Estimates for ideal, clean interfaces

{"compound": "Fm-3m Cu(100) on Pnma Co2Si(101)", "method": "ML-estimated r²SCAN+rVV10", "work of separation [J/m²]": 3.57}